Estimated by a model fitted to DFT

At the ML-HSE level, Hf migration by the vacancy mechanism in ZnTe in F-43m (zinc-blende, on Zn's site, paired with a vacancy of Zn, charge 0) shows a migration barrier of 1.6 eV. According to ML-estimated HSE, Fe_i–Mg_Si in alpha-quartz silicon(IV) oxide (remark: shallow levels aren't counted) has a transition level above valence band (+2/+1) of 0.57 eV. According to ML-predicted HSE, Fe interstitial migration in gallium sesquioxide in C2/m, no. 12 (β-phase, charge state +1) has a migration barrier of 0.1 eV. At the ML-estimated HSE level, Na on Ge's site next to Zr on Ge's site in α-quartz GeO2 in P3121 (remark: shallow levels aren't counted) shows a transition level above valence band (+1/0) of 1.43 eV. At the ML-estimated HSE level, N on O's site next to interstitial N in hexagonal La2O3 in P-3m1 (remark: shallow levels aren't counted) shows a transition level above valence band (+6/+4) of 1.2 eV. At the ML-estimated HSE level, C on Ga's site next to Y on Ga's site in wurtzite GaN in P63mc (remark: shallow levels aren't counted) shows a transition level below conduction band (+2/+1) of 2.85 eV. At the ML-HSE level, Cl_i–In_Si in diamond cubic elemental silicon shows a binding energy (positive if they attract) (In_Si(-1) + Cl_i(+1) → In_Si–Cl_i(0)) of 0.73 eV. At the ML-estimated HSE level, P_As–Ba_In in CuAu-type In0.5Ga0.5As (ordered mixed crystal) shows a binding energy (positive if they attract) (Ba_In(-1) + P_As(0) → Ba_In–P_As(-1)) of 0.16 eV. At the ML-HSE level, Zn on Al's site next to interstitial O in alpha-Al2O3 in R-3c (remark: shallow levels aren't counted) shows a transition level above valence band (+1/0) of 0.84 eV. At the surrogate HSE level, Si_B–P_B in h-boron nitride in P63/mmc, no. 194 (remark: shallow levels aren't counted) shows a transition level above valence band (+3/+2) of 1.56 eV. According to ML-HSE, Co interstitial migration in indium gallium zinc oxide in P2/m, no. 10 (ordered crystalline, charge state +1) has a migration barrier of 0.39 eV. At the ML-estimated r²SCAN level, Va_Zr-mediated Cu_Zr diffusion in zirconium(IV) oxide in P42/nmc, no. 137 (tetragonal, charge state -6) shows a migration barrier of 2.64 eV.